Calculated results with some random noise added

Task: estimate the approximate hybrid DFT (HSE06) result for the Si vacancy next to a H interstitial defect in α-quartz O2Si (remark: v_Si–H_i(-3) may not be converged).
Answer: (2-/3-) thermodynamic transition level above the valence band edge 4.72 eV

Q: What does approximate hybrid DFT (HSE06) give for a Mg atom occupying a Sc lattice site next to the O vacancy in cubic O3Sc2 in Ia-3?
A: The binding energy of the complex (> 0 is attractive) for Mg_Sc′ + V_O•• -> (Mg_Sc-V_O)• is 1.23 eV.

Q: What does approximate hybrid DFT (HSE06) give for a N atom occupying a C lattice site next to a S atom occupying a C lattice site in 4H-CSi?
A: The binding energy of the complex (> 0 is attractive) for N_C• + S_C• -> (N_C-S_C)•• is -0.16 eV.

Q: What does approximate hybrid DFT (HSE06) give for Al on Hf's site next to Si on Hf's site in monoclinic HfO2 in P21/c (remark: the host may rearrange around Al_Hf–Si_Hf(+1); the host may rearrange around Al_Hf–Si_Hf(+2))?
A: The (2+/1+) thermodynamic transition level above the valence band edge is 0.35 eV.

Q: What does approximate hybrid DFT (HSE06) give for Li on Be's site next to a vacancy of Be in wurtzite BeO in P63mc (remark: Li_Be–v_Be can rearrange into a lower defect)?
A: The binding energy of the complex (> 0 is attractive) for Li_Be′ + V_Be′ -> (Li_Be-V_Be)′′ is -0.21 eV.

Task: estimate the approximate hybrid DFT (HSE06) result for Ta on Hf's site next to a vacancy of Zr in HfZrO4 in Pc (an ordered alloy) (remark: some electrons of Ta_Hf–v_Zr(-7) may be the host's own; Ta_Hf–v_Zr(-7) may not be converged; Ta_Hf–v_Zr can rearrange into a lower defect; some electrons of Ta_Hf(-4) may be the host's own; v_Zr can rearrange into a lower defect).
Answer: binding energy of the complex (> 0 is attractive) for Fermi level at the conduction band minimum -1.08 eV

Task: estimate the approximate hybrid DFT (HSE06) result for F on O's site next to Mg on Ga's site in beta-Ga2O3 in C2/m.
Answer: binding energy of the complex (> 0 is attractive) for F_O• + Mg_Ga× -> (F_O-Mg_Ga)• 0.72 eV

Task: estimate the approximate hybrid DFT (HSE06) result for a Cl atom occupying an O lattice site next to a Ge atom occupying a Zr lattice site in monoclinic O2Zr in P2_1/c (remark: Cl_O–Ge_Zr(+5) may not be converged; the host may rearrange around Cl_O–Ge_Zr(+5)).
Answer: (5+/1+) thermodynamic transition level above the valence band edge 0.17 eV

Q: What does approximate hybrid DFT (HSE06) give for B on Al's site next to Ca on Al's site in wurtzite AlN in P63mc?
A: The binding energy of the complex (> 0 is attractive) for Fermi level at the conduction band minimum is 0.5 eV.

Task: estimate the approximate hybrid DFT (HSE06) result for a Hf atom occupying an Y lattice site next to a Hf atom occupying an Y lattice site in cubic O3Y2 in Ia-3.
Answer: binding energy of the complex (> 0 is attractive) for Hf_Y× + Hf_Y× -> (Hf_Y-Hf_Y)× 0.04 eV

Task: estimate the approximate hybrid DFT (HSE06) result for a substitutional Au dopant next to a Fe interstitial defect in diamond cubic Si.
Answer: (1+/0) thermodynamic transition level above the valence band edge 0.74 eV

Task: estimate the approximate DFT (r2SCAN) result for diffusion of Ni-site Ge via Ni vacancies in fluorite-type NiSi2 (remark: In r2SCAN the search met a form with two or more host atoms on other elements' sites, 3.1 eV under the path's top).
Answer: ΔE_m for 3D migration 3.38 eV

Task: estimate the approximate hybrid DFT (HSE06) result for a Ge atom occupying a La lattice site next to the O vacancy in hexagonal La2O3 in P-3m1.
Answer: binding energy of the complex (> 0 is attractive) for neutral pair from neutral constituents 2.02 eV

Task: estimate the approximate hybrid DFT (HSE06) result for a substitutional As dopant next to a C interstitial in cubic diamond (C).
Answer: (0/1-) thermodynamic transition level above the valence band edge 3.99 eV

Q: What does approximate hybrid DFT (HSE06) give for a Hf atom occupying a Si lattice site next to a Hf atom occupying a Si lattice site in beta-N4Si3?
A: The binding energy of the complex (> 0 is attractive) for Hf_Si× + Hf_Si× -> (Hf_Si-Hf_Si)× is 0.48 eV.

Q: What does approximate DFT (r2SCAN) give for As migration by the interstitial mechanism in SnO2 in P42/mnm (rutile, charge +5)?
A: The energy barrier for migration along [0 0 1] is 0.58 eV.

Q: What does approximate hybrid DFT (HSE06) give for an Y atom occupying a Ti lattice site next to an Y atom occupying a Ti lattice site in anatase O2Ti in I4_1/amd?
A: The (1-/2-) thermodynamic transition level above the valence band edge is 1.62 eV.

Q: What does approximate hybrid DFT (HSE06) give for a Ca atom occupying a Ga lattice site next to a H interstitial defect in wurtzite GaN in P6_3mc?
A: The binding energy of the complex (> 0 is attractive) for neutral pair from neutral constituents is 3.95 eV.

Q: What does approximate hybrid DFT (HSE06) give for a F atom occupying an O lattice site next to a Ge atom occupying an In lattice site in bixbyite In2O3 in Ia-3?
A: The binding energy of the complex (> 0 is attractive) for Fermi level in the middle of the gap is -0.65 eV.

Q: What does approximate hybrid DFT (HSE06) give for a F atom occupying an O lattice site next to a H interstitial defect in theta-Al2O3 in C2/m?
A: The binding energy of the complex (> 0 is attractive) for F_O′ + H_i′ -> (F_O-H_i)′′ is 0.01 eV.

Task: estimate the approximate hybrid DFT (HSE06) result for diffusion of S-site Cl via S vacancies in zinc blende SZn (+3 charge state) (remark: The guest and the vacancy have formal charges of one sign, so they may repel, and be kept together only by the definition).
Answer: ΔE_m for 3D migration 1.83 eV

Task: estimate the approximate hybrid DFT (HSE06) result for a Ga antisite on the Sb site next to a Te atom occupying a Sb lattice site in zinc blende GaSb in F-43m (remark: Ga_Sb(0) may not be converged).
Answer: binding energy of the complex (> 0 is attractive) for neutral pair from neutral constituents 1.11 eV

Task: estimate the approximate hybrid DFT (HSE06) result for O diffusing interstitially in zinc blende AlAs (-2 charge state).
Answer: ΔE_m for 3D migration 2.26 eV

Q: What does approximate hybrid DFT (HSE06) give for a Hf atom occupying an In lattice site next to a W atom occupying an In lattice site in monoclinic GaInO4Zn in P2/m (ordered arrangement of the alloy atoms) (remark: Hf_In–W_In(+4) may not be converged)?
A: The (4+/3+) thermodynamic transition level above the valence band edge is 2.3 eV.

Task: estimate the approximate hybrid DFT (HSE06) result for a B atom occupying a Ge lattice site next to a P atom occupying a Si lattice site in zinc blende Si0.5Ge0.5 in F-43m (ordered arrangement of the alloy atoms) (remark: P_Si(+1) can rearrange into a lower defect).
Answer: binding energy of the complex (> 0 is attractive) for neutral pair from neutral constituents 0.92 eV

Task: estimate the approximate hybrid DFT (HSE06) result for an Al atom occupying a Zn lattice site next to the O vacancy in B4 OZn.
Answer: binding energy of the complex (> 0 is attractive) for Fermi level at the conduction band minimum -1.03 eV

Q: What does approximate hybrid DFT (HSE06) give for Al on Si's site next to P on Si's site in Si2N2O in Cmc21?
A: The (1+/0) thermodynamic transition level above the valence band edge is 0.24 eV.

Q: What does approximate hybrid DFT (HSE06) give for a F atom occupying an O lattice site next to the La vacancy in rhombohedral perovskite AlLaO3?
A: The (0/1-) thermodynamic transition level above the valence band edge is 0.55 eV.

Q: What does approximate DFT (r2SCAN) give for Cl migration by the interstitial mechanism in CdTe in F-43m (zinc-blende, charge +1)?
A: The ΔE_m for 3D migration is 0.99 eV.